{"formula": "monoclinic lanthanum yttrium carbide (LaY2C6)", "sg": "C2/m, no. 12", "xc": "ML-hybrid DFT (HSE06)", "predicted band gap [eV]": 0.00}
{"formula": "monoclinic H4S5Sr3", "sg": "C2, no. 5", "xc": "ML-r²SCAN+rVV10", "modulus of rigidity (G) [GPa]": 13.8}
{"formula": "tetragonal Sn", "sg": "I4/mmm, no. 139", "case": "single zinc impurity atom", "xc": "ML-DFT (r2SCAN)", "solution energy relative to the elemental solute [eV]": 0.42}
{"formula": "MgSiO3", "sg": "C2/c", "case": "N on O's site", "xc": "ML-r²SCAN with HSE06 band edges", "remark": "further charges may be stable", "trap level Et − Ev (0/-) [eV]": 2.62}
{"formula": "OsS3 bilayer", "xc": "ML-r²SCAN+rVV10", "remark": "this method failed a lab check", "energy per unit area required to separate the layers [J/m²]": 0.432}
{"formula": "tetragonal silver arsenide (AgAs)", "sg": "P42/m, no. 84", "xc": "ML-DFT (r2SCAN)", "bulk modulus [GPa]": 53}
{"formula": "NaSrBr3", "sg": "Cmcm", "xc": "ML-DFT (r2SCAN)", "electron effective mass m* [m0]": 0.40}
{"formula": "Si(100)–NbIr interface", "xc": "ML-r²SCAN with HSE06 band edges", "remark": "this method failed a lab check", "n-type Schottky barrier height [eV]": 0.49}
{"formula": "orthorhombic Al2GaPtSc3Si2", "sg": "Amm2, no. 38", "xc": "ML-DFT (r2SCAN)", "modulus of rigidity (G) [GPa]": 73}
{"formula": "NaTa0.75Sb0.25O3/NaSbO3 interface, coherently strained to (001)-oriented Sr0.5Pb0.5Hf0.75Ti0.25O3", "xc": "an ML model of a dielectric-dependent hybrid+SOC", "remark": "this method failed a lab check", "conduction band step from NaTa0.75Sb0.25O3 to NaSbO3 [eV]": -1.78}
{"formula": "LaS(100)/Cs2HgO2(001) contact", "xc": "ML-r²SCAN+rVV10 with HSE06 band edges", "remark": "this method failed a lab check", "n-type Schottky barrier height [eV]": 0.47}
{"formula": "amorphous Si89Al8Sr3 oxide", "xc": "an ML model of a learned potential", "mass density [g/cm^3]": 2.27}